# Predictions of a model fitted to DFT for materials that may not exist (not simulated directly)

[ML-HSE06 hybrid DFT] SrRhBP₂O₁₀H₂ [No. 15]: ε_∞ = 3.0
[ML-r2SCAN+rVV10] (111̄) Sb₈Rh₁₅Au₁₆ surface [No. 12]: electron work function = 4.9 eV
[ML-r2SCAN meta-GGA] Ti3Ir on SiGe(001): interface energy = 0.1 J/m^2
[ML-r2SCAN meta-GGA] amorphous As27Ge21Te52 (remark: a learned potential made the glass): ε_s = 22
[ML-r2SCAN, quasi-harmonic to first order] AuZn₂Ti₂ [No. 63]: α_V/3 at 300 K (r2SCAN) = 13 ×10⁻⁶ K⁻¹
[an ML model of a dielectric-dependent hybrid+SOC] BaZrO₃/BaTiO₃ heterojunction on CaHfO₃(001) (remark: this method failed a lab check): conduction band step from BaZrO₃ to BaTiO₃ = -1.3 eV
[ML-r2SCAN meta-GGA] YbAu2Cd4 [P42/mnm], neutral Cd vacancy, Cd-rich: formation energy E_f = 0.9 eV
[ML-r2SCAN+rVV10 with HSE06 band edges] P6₃/mmc MoS₂(0001)/Fm3̄m PbSe(100) heterojunction: valence band step from PbSe to MoS₂ = -1.0 eV